Approximate values from a learned model for materials that may not exist (not calculations):

We ran ML-r2SCAN+rVV10 with HSE06 band edges on hexagonal gallium nitride (11-20) contacted by niobium triselenide (001), fit 3 (remark: this method failed a lab check) and found that its n-type barrier height is 1.7 eV.
When crystalline MgZn on a hafnium oxide substrate is calculated with ML-r2SCAN (remark: a learned potential made the glass; this method failed a lab check), the effective metal work function is 3.4 eV.
When Ge substituting for As in BeSiAsP (space group Cc, #9) is calculated with ML-r2SCAN with HSE06 band edges (remark: further charges may be stable), the trap level Et − Ev (−/0) is 0.5 eV.
When barium tritelluride (001) contacted by aluminum(111) is calculated with ML-r2SCAN+rVV10 with HSE06 band edges (remark: this method failed a lab check), the n-type barrier height is 0.4 eV.
When In2AsVO6 (space group P21/c, #14) is calculated with ML-r2SCAN+U, the estimated energy gap is 1.0 eV.
When Ba3TiO4(O2) (space group R3c) is calculated with ML-r2SCAN (remark: without LO-TO splitting), the highest optical phonon frequency at Γ is 866 cm⁻¹.
We ran ML-r2SCAN+rVV10 on the (131) surface of Li3Y4Rh3S12 (space group Cmcm) (from the bulk band edges) and found that its IP is 5.5 eV.
When a Ti2Ga contact to cadmium telluride (001) is calculated with ML-r2SCAN with HSE06 band edges (remark: this method failed a lab check), the n-type barrier height is 0.4 eV.
When the Sc3Si5 (010) surface (space group Fdd2, #43) is calculated with an ML model of the study of adsorption in HSE06 (starting from r2SCAN's structures), the energy of fluorine adsorption with the Heyd–Scuseria–Ernzerhof (HSE06) functional is -1.9 eV.
When ZnRuHf2 (space group P4/mmm, #123) is calculated with ML-r2SCAN, the room-temperature resistivity is 20 μΩ-cm.
We ran ML-r2SCAN+rVV10 with HSE06 band edges on CaZn2P2(10-11) contacted by calcium(100) (remark: this method failed a lab check) and found that its n-type barrier height is 0.5 eV.
We ran ML-r2SCAN+rVV10 on ordered Sn2.5Ge2.5Te3 (space group Cmcm, #63) and found that its bulk elastic modulus is 33 GPa.
When Be2OsNb (space group Fm-3m, #225) is calculated with ML-r2SCAN, the estimated energy gap is 0.0 eV.
We ran ML-r2SCAN on crystalline TiWC2 on amorphous ZrO2 with 4.5 O/nm² between them (remark: a learned potential made the glass) and found that its unrelaxed Wad is 3.5 J/m^2.
We ran ML-r2SCAN on amorphous W72Cu22Al6 (remark: a learned potential made the glass; the modulus is about 15% above a fully relaxed glass's) and found that its modulus of elasticity is 193 GPa.
When the titanium dioxide (101) (I41/amd)/zinc tin phosphide (100) interface is calculated with ML-r2SCAN+rVV10 (remark: this method failed a lab check), the interfacial work of separation is 0.5 J/m^2.
When the tantalum nitride (10-11) (P-62m)/silver pertechnetate (001) interface is calculated with ML-r2SCAN+rVV10 (remark: this method failed a lab check), the interfacial work of separation is 3.1 J/m^2.
When WNi3In3Hf (space group Imm2, #44) is calculated with ML-r2SCAN, the ΔHf is -0.2 eV atom⁻¹.
We ran ML-DD-RSH-CAM on Sn on P's site in BeSnP2 (space group I-42d) (remark: further charges may be stable) and found that its trap level Et − Ev (−/0) is 0.9 eV.
When the BiGaO3/K0.5Ag0.5Ta0.25Nb0.75O3 interface, pseudomorphic on NdScO3(001) is calculated with an ML model of a dielectric-dependent hybrid + spin-orbit coupling (remark: this method failed a lab check), the barrier height for holes going from BiGaO3 to K0.5Ag0.5Ta0.25Nb0.75O3 is 0.5 eV.
When Rb6InAg5Rh3F23 (space group P1) is calculated with ML-r2SCAN, the modulus of rigidity is 11 GPa.
We ran ML-r2SCAN+rVV10 on silicon boron tellurium oxynitride glass (B/(Si+B+Te) = 0.12, Te/(Si+B+Te) = 0.05, N/(N+O) = 0.1) (remark: a learned potential made the glass) and found that its energy of formation from the elements is -2.6 eV atom⁻¹.
We ran ML-r2SCAN on AgBTeS (space group Cc, #9) and found that its bulk elastic modulus is 70 GPa.
We ran ML-r2SCAN on Hf3BN (space group Pmn21) and found that its ΔHf is -1.1 eV atom⁻¹.